Output of a DFT surrogate for possibly hypothetical materials (not calculations)

## Be₂Co₃Sn₄W₃O₁₈ (space group I4/mmm)
ML-r2SCAN+U results
formation energy per atom: -1.89 eV/atom

## Ca₂ZnHgN (space group P4/mmm)
ML-r²SCAN results
formation energy per atom: -0.60 eV/atom